ML-r²SCAN predicts that triclinic Al2ZnSiGe2Pd2 [P1] has an interband contribution to ε2 at 1.25 eV of 26.9.
ML-r²SCAN gives monoclinic RhPt3Si4 [Pm] an interband contribution to ε2 at 1.25 eV of 9.8.
ML-r²SCAN gives Y4Al3Cu8Sn2Ru3 [P1] an interband contribution to ε2 at 1.25 eV of 31.1.
ML-r²SCAN gives tetragonal ScSbCr4 [I4/mcm] an interband contribution to ε2 at 1.25 eV of 24.3.
ML-r²SCAN gives trigonal LaScPd2Ga2 [P-3m1] an interband contribution to ε2 at 1.25 eV of 20.1.
ML-r²SCAN predicts that monoclinic Pr2AlZn7Cu6Au2 [Cm] has an interband contribution to ε2 at 1.25 eV of 32.4.
ML-r²SCAN gives tetragonal SrScIn2 [P4/mmm] an interband contribution to ε2 at 1.25 eV of 21.1.
ML-r2SCAN+rVV10 gives IrTeSe4 [C2/m] an interband contribution to ε2 at 1.25 eV of 12.0.
ML-r²SCAN predicts that orthorhombic Sr4Ga7GeIr6Ru2 [Pnma] has an interband contribution to ε2 at 1.25 eV of 29.1.
ML-r²SCAN gives monoclinic Rh2SbAl8 [C2/m] an interband contribution to ε2 at 1.25 eV of 30.1.
ML-r²SCAN gives TaNi2Zn [P4/mmm] an interband contribution to ε2 at 1.25 eV of 32.1.
ML-r2SCAN+rVV10 predicts that rhombohedral Th2CF [R-3m] has an interband contribution to ε2 at 1.25 eV of 15.8.
ML-r²SCAN predicts that La2Pd6In [P-3m1] has an interband contribution to ε2 at 1.25 eV of 20.2.
ML-r2SCAN+rVV10 predicts that trigonal Eu2PBr2 [P-3m1] has an interband contribution to ε2 at 1.25 eV of 1.93.
ML-r²SCAN gives La2Pt4GaAs3 [P-4m2] an interband contribution to ε2 at 1.25 eV of 17.2.
ML-r²SCAN predicts that Ca3MgCu8 [P3m1] has an interband contribution to ε2 at 1.25 eV of 20.9.
ML-r²SCAN predicts that tetragonal Ca4Mg8Mn9Ga9 [P4mm] has an interband contribution to ε2 at 1.25 eV of 33.3.
ML-r²SCAN predicts that Ba2SrCd5As7Pd13 [P4mm] has an interband contribution to ε2 at 1.25 eV of 20.1.
ML-r²SCAN gives monoclinic YIrPd [C2] an interband contribution to ε2 at 1.25 eV of 33.8.
ML-r²SCAN gives cubic AlZn7 [Fm-3m] an interband contribution to ε2 at 1.25 eV of 16.1.
ML-r²SCAN gives orthorhombic La2AlB10 [Pbam] an interband contribution to ε2 at 1.25 eV of 12.0.
ML-r²SCAN predicts that cubic LaAg7 [Fm-3m] has an interband contribution to ε2 at 1.25 eV of 32.7.
ML-r²SCAN gives tetragonal YAgAl5 [P4/mmm] an interband contribution to ε2 at 1.25 eV of 24.2.
ML-r²SCAN gives tetragonal Pt4Ga2Au [I4/mmm] an interband contribution to ε2 at 1.25 eV of 24.3.
ML-r²SCAN gives Ca8CuSn2 [C2/m] an interband contribution to ε2 at 1.25 eV of 20.8.
ML-r²SCAN predicts that Ag2In3Ge [Cmmm] has an interband contribution to ε2 at 1.25 eV of 48.5.
ML-r²SCAN gives tetragonal Mo2MnSnN [P4/mmm] an interband contribution to ε2 at 1.25 eV of 35.0.
ML-r²SCAN gives cubic Sr2MgSbO6 [Fm-3m] an interband contribution to ε2 at 1.25 eV of 0.84.
ML-r²SCAN gives monoclinic Pd2Rh3Ga2 [C2/m] an interband contribution to ε2 at 1.25 eV of 43.4.
ML-r²SCAN predicts that tetragonal Ca2Rh3PtIn4 [P-4m2] has an interband contribution to ε2 at 1.25 eV of 29.9.
ML-r²SCAN gives Ca4CoGe2Rh4Au [Pmm2] an interband contribution to ε2 at 1.25 eV of 28.1.
ML-r²SCAN predicts that hexagonal BaY2Ga6 [P6/mmm] has an interband contribution to ε2 at 1.25 eV of 18.5.